Values estimated by a neural network (not calculations)

Compound & Space group & Functional & Remark & Result \\
\hline
I4/mmm Pt2Si(100) on Pnma SrZnO2(001) & - & ML-r2SCAN+rVV10 with HSE06 band edges & this method failed a lab check & electron barrier 1.0 eV \\
Sb(0001)/Sr-terminated SrZrO3(101) stack & - & ML-r2SCAN+rVV10 with HSE06 band edges & - & electron barrier 3.1 eV \\
N3Be8Si & Cm & ML-r²SCAN & - & formation energy -0.6 eV per atom \\
monoclinic RbHf6C2N4F21 & Cm, monoclinic & ML-r2SCANh & - & electronic permittivity 2.4 \\
tetragonal Th3Hf3H4S4 & I41/acd, tetragonal & ML-r²SCAN & - & plasma frequency 3.0 eV \\
P63/mmc Zr(10-11) on Fd-3m C(110), fit 4 & - & ML-r2SCAN+rVV10 with HSE06 band edges & this method failed a lab check & electron barrier 4.3 eV \\
Pt3In contact on Ge(111) & - & ML-r2SCAN with HSE06 band edges & this method failed a lab check & electron barrier 0.7 eV \\
trigonal RbKAu2Te2 (rubidium potassium gold telluride) & P-3m1, trigonal & ML-r2SCAN+rVV10 & - & plasma frequency 0.9 eV \\
ScIn3 on GaSb(001) & - & ML-r2SCAN with HSE06 band edges & this method failed a lab check & electron barrier 0.1 eV \\
orthorhombic Ba4KGeP3S4 & Fmmm, orthorhombic & ML-r²SCAN & - & predicted band gap 0.9 eV \\
BiAl0.25Y0.75O3/BiAl0.25Sc0.75O3 on AgTaO3(001) & - & an ML model of a dielectric-dependent hybrid + SOC & this method failed a lab check & electron barrier from the first layer into the second -0.3 eV \\
monoclinic Ga2Be4Se2S11 & P21, monoclinic & ML-r²SCAN & - & formation energy -0.7 eV per atom \\